Machine-learning estimates for possibly hypothetical materials (not simulated directly):

Calculations on Cmmm BiTi8O7(010) on P4/nmm CaHCl(001) with ML-r²SCAN+rVV10 with HSE06 band edges (remark: this method failed a lab check) yield an n-type barrier height of 0.96 eV.
With ML-r²SCAN+rVV10 with HSE06 band edges, we obtain for Fm-3m YP(100) on Fm-3m HfO2(111) (remark: this method failed a lab check) an n-type barrier height of 1.67 eV.
Calculations on an Au(111) contact to AlP(110), coincidence cell 2 with ML-r²SCAN+rVV10 with HSE06 band edges (remark: this method failed a lab check) yield an n-type barrier height of 0.90 eV.
Calculations on P63/mmc Ti2GaN(0001) on R-3m SrCN2(01-12) with ML-r²SCAN+rVV10 with HSE06 band edges (remark: this method failed a lab check) yield an n-type barrier height of 0.95 eV.
Calculations on an AuSn(101̄1) contact to SiGe(110) with ML-r²SCAN+rVV10 with HSE06 band edges (remark: this method failed a lab check) yield an n-type barrier height of 0.86 eV.
Calculations on a β-MoTe₂(001) contact to Gd₃GaO₆(110) with ML-r²SCAN+rVV10 with HSE06 band edges (remark: this method failed a lab check; 4f levels left out) yield an n-type barrier height of 3.69 eV.
With ML-r²SCAN+rVV10 with HSE06 band edges, we obtain for a TiSi(110) contact to NiO(100) (remark: this method failed a lab check) an n-type barrier height of 2.37 eV.
With ML-r²SCAN+rVV10 with HSE06 band edges, we obtain for a PtSn₂(111) contact to CuScO₂(101̄0) (remark: this method failed a lab check) an n-type barrier height of 1.72 eV.